Calculated results with some random noise added

wurtzite ZnO, arsenic hopping between interstitial positions, q=+3 by approximate r2SCAN (remark: In r2SCAN a form with the displaced host atom further from the guest, or the host further rearranged, lies up to 0.4 eV below the lowest compact form) → energy barrier for migration within the (0 0 1) plane 0.64 eV
GeO2 (space group P42/mnm), Si migration by the interstitial mechanism, rutile, charge +2 by approximate r2SCAN (remark: At the lowest form or the saddle a carrier is only weakly bound, and spreads over much of the supercell) → migration barrier along [0 0 1] 1.73 eV
zinc blende BN, calcium hopping between interstitial positions, q=+2 by approximate HSE06 (remark: In r2SCAN a form with the displaced host atom further from the guest, or the host further rearranged, lies up to 0.3 eV below the lowest compact form) → ΔE_m for 3D migration 2.15 eV
CoSi2 (space group Fm-3m), B migration by the interstitial mechanism, fluorite-type by approximate r2SCAN (remark: The final single points moved r2SCAN's barrier by -0.30 eV, so it depends on the k-points, or on which electronic state a run finds; In r2SCAN a form with the displaced host atom further from the guest, or the host further rearranged, lies up to 0.7 eV below the lowest compact form) → ΔE_m for 3D migration 1.86 eV
rutile SnO2, palladium hopping between interstitial positions, q=+2 by approximate r2SCAN → migration barrier along [0 0 1] 1.14 eV